Formula & Symmetry & Theory & Result \\
\hline
KAlSiS$_{4}$ & I$\bar{4}$, tetragonal & ML-r²SCAN+rVV10 and r²SCAN & largest shear d 25.0 pC/N \\
Cs$_{2}$PdPt$_{2}$S$_{4}$ & Fmmm, orthorhombic & ML-r²SCAN+rVV10 shifted to the HSE06 gap & estimated onset above band gap 0.182 eV \\
TiVSe$_{2}$ & P$\bar{4}$m2, tetragonal & ML-r²SCAN+rVV10 & states at Fermi level 0.377 per eV per atom \\
Tm$_{2}$Mg$_{5}$ & Cmcm, orthorhombic & ML-r²SCAN+D4 & states at Fermi level 0.63 per eV per atom \\